Estimated by a model fitted to DFT

Calculations on the Pt interstitial in the 0 charge state in Cu2O (cuprite) with ML-estimated r2SCAN yield a migration barrier of 0.85 eV.
Calculations on the -1 state of Cl on O moving with a neighbouring V_O in MgO in Fm-3m (rock-salt) with ML-estimated r2SCAN yield a diffusion barrier of 4.96 eV.
Calculations on vacancy-assisted Re on La sites (with V_La) in the -3 charge state in La2O3 in P-3m1 (hexagonal) with estimated r2SCAN yield a kinetic barrier to long-range diffusion of 1.94 eV.
Calculations on Fe migration by the interstitial mechanism in Si2N2O in Cmc21 (orthorhombic, charge +3) with ML-predicted r2SCAN yield a hopping barrier for long-range diffusion of 0.75 eV.
Calculations on the +1 state of the Fe_Si-V_Si pair in SiC in F-43m (3C) with ML-predicted r2SCAN yield a rate-limiting migration barrier of 5.34 eV.
Calculations on the +2 state of interstitially diffusing Zr in garnet Y3Al5O12 with ML-predicted r2SCAN yield an energy barrier for diffusion (excluding formation) of 1.33 eV.
Calculations on the +3 state of Y on interstitial sites in HfO2 (monoclinic) with ML-r2SCAN yield an energy barrier for diffusion (excluding formation) of 2.2 eV.
With ML-estimated HSE06, we obtain for S(C) diffusing via V(C) carrying total charge +2 in C (diamond-cubic) an energy barrier for diffusion (excluding formation) of 8.18 eV.
Calculations on N_int^-1 in hafnon, HfSiO4 with surrogate HSE06 yield a rate-limiting migration barrier of 1.37 eV.
With estimated r2SCAN, we obtain for interstitially diffusing Pt [0] in YOF in R-3m (rhombohedral) a migration barrier of 1.41 eV.
Calculations on the S interstitial, q = +1 in GaP in F-43m (zinc-blende) with ML-estimated r2SCAN yield an energy barrier for diffusion (excluding formation) of 1.21 eV.
Calculations on W(Al) diffusing via V(Al) in charge state 0 in α-Al2O3 with estimated r2SCAN yield a migration barrier of 3.01 eV.
With ML-predicted r2SCAN, we obtain for Si in interstitial configuration, q = 0 in zinc-blende BAs a migration barrier of 1.22 eV.
Calculations on Ga(Ag) diffusing via V(Ag) in Ag in Fm-3m (fcc) with ML-predicted r2SCAN yield a diffusion barrier of 0.55 eV.
With estimated r2SCAN, we obtain for Ta_Al + V_Al complex with charge -1 in wurtzite AlN a diffusion barrier of 2.94 eV.
With surrogate r2SCAN, we obtain for diffusing B interstitials in ZrN in Fm-3m (rock-salt) an energy barrier for diffusion (excluding formation) of 1.61 eV.
Calculations on interstitial tellurium diffusion in Y2O3 in Ia-3 (bixbyite, charge +2) with ML-estimated r2SCAN yield a kinetic barrier to long-range diffusion of 1.51 eV.
With surrogate r2SCAN, we obtain for O_Te with a neighbouring V_Te in the -2 charge state in CdTe in F-43m (zinc-blende) a diffusion barrier of 1.86 eV.
Calculations on mobile interstitial Se, q = +2 in TiO2 (rutile) with ML-estimated r2SCAN yield a long-range migration barrier of 1.18 eV.
With ML-estimated HSE06, we obtain for interstitially diffusing C in charge state -2 in ZrO2 (tetragonal) a migration barrier of 1.71 eV.
Calculations on substitutional Ba on the Ru sublattice diffusing with a Ru vacancy in Ru (hcp) with surrogate r2SCAN yield a kinetic barrier to long-range diffusion of 2.74 eV.
With ML-predicted r2SCAN, we obtain for interstitial As diffusion in ZnSe in F-43m (zinc-blende, charge +1) a migration barrier of 0.57 eV.
With estimated r2SCAN, we obtain for mobile interstitial Nb with charge +4 in zinc-blende GaAs a migration barrier of 2.01 eV.
With ML-predicted HSE06, we obtain for Si migration by the interstitial mechanism in AlAs in F-43m (zinc-blende, charge +2) an activation energy for migration of 1.17 eV.